Machine-learning estimates (not calculations)

Q: What does ML-r²SCAN+rVV10 with HSE06 band edges give for a film of monoclinic SrBi₂O₄(100) on cubic ScF₃(110)?
A: The conduction offset (film less substrate) is -0.91 eV.

Task: estimate the ML-r2SCAN result for La₃Zn₈Au₃ (C2/m).
Answer: absorption of a small sphere in water (700 to 1350 nm) 4.29 μm²/μm³

Task: estimate the ML-r²SCAN shifted to the HSE06 gap result for BaAl2TiO6 (C2/c).
Answer: birefringence at 589 nm 0.065

Q: What does ML-r²SCAN+U and PBEsol+U give for NdSrO₃ (P2₁/c)?
A: The strongest infrared line's intensity is 547 km/mol.

Task: estimate the ML-r²SCAN+rVV10 result for the orthorhombic InGaN₂(100) [wurtzite (11-20)]/rhombohedral RbTbSe₂(0001) interface.
Answer: shortest distance across 3.09 Å

Q: What does ML-r2SCAN give for Sr₃CaRhO₆ (R3̄c)?
A: The vibrational free energy (50 K) is 53.1 meV/atom.

Task: estimate the ML-r²SCAN+rVV10 result for Tl₂PtCl₄ (P4/mmm).
Answer: vibrational free energy (600 K) -228 meV/atom

Q: What does ML-r²SCAN+rVV10 give for sodium tetrachloromercurate(II) (Na₂HgCl₄) (Fd3̄m)?
A: The distance to the next valence band is 0.000 eV.